Machine-learning estimates, not calculations

* monoclinic HfO2 [P21/c], La_Hf-Te_O complex: ML-predicted HSE06 (remark: shallow levels aren't counted) depth of the +7/+5 level below the CBM 5.3 eV
* β-Ga2O3, one Cr atom in an interstitial position adjacent to one Cu atom in an interstitial position: ML-predicted HSE06 binding energy (positive if they attract) (Cr_i(0) + Cu_i(-1) → Cr_i–Cu_i(-1)) 0.66 eV